1L MoSSe (Se side down) supported on Ta2Se / ML-r²SCAN+rVV10 / energy per unit area to separate the interface into unrelaxed slabs 0.34 J m⁻²
Ta2N(10-10) [P-31m]/AlN(11-20) [P63mc] stack, fit 3 / ML-r²SCAN+rVV10 with HSE06 band edges (remark: this method failed a lab check) / Schottky barrier height for electrons 2.72 eV
CdSiAs2 [Pca21], As vacancy, in the growth that favours it most / ML-r²SCAN with HSE06 band edges (remark: further charges may be stable) / defect formation energy at mid-gap 2.06 eV
(0001) rhombohedral Ni2Sc3 surface [R-3c, #167] / ML-r2SCAN meta-GGA / energy of hydrogen adsorption with the regularized-restored SCAN (r²SCAN) functional -0.97 eV
monoclinic MgTa2Ir3Sb3 [Cc, #9], Mo on the Sb site / ML-r²SCAN with HSE06 band edges (remark: further charges may be stable) / E(+1/0) - E_VBM 0.62 eV
Ta3Fe/amorphous Al2O3 / ML-r2SCAN meta-GGA (remark: a learned potential made the glass; this method failed a lab check) / effective metal work function 3.86 eV
GaAs0.9375P0.0625/Al0.875Ga0.125As on InP(001) / ML-HSE06+SOC (remark: this method failed a lab check) / barrier height for holes going from GaAs0.9375P0.0625 to Al0.875Ga0.125As 0.50 eV
tetragonal KMg2AlSe4 [I-42m, #121] / ML-r²SCAN+rVV10 (remark: without LO-TO splitting) / highest-frequency Γ mode without LO–TO splitting 380 1/cm
ErSb/3C-SiC(110) metal-semiconductor junction / ML-r²SCAN with HSE06 band edges (remark: this method failed a lab check; 4f levels left out) / Schottky barrier height for electrons 0.65 eV
CaSeO4 [I41/a], N on O's site / ML-DD-RSH-CAM (remark: further charges may be stable) / E(+1/0) - E_VBM 3.81 eV
tetragonal Co2GeCl6 [P42/mnm, #136] / ML-r2SCAN meta-GGA / predicted energy band gap 1.33 eV
Cs2CdTe2 [Ibam], (120) surface / ML-r²SCAN+rVV10 / surface energy σ 0.24 J m⁻²